Machine-learning estimates, not calculations

Crystal; Theory; Work of separation [J/m2]
Nb3Au(111)/PdGe(111) interface; ML-r2SCAN+rVV10; 3.51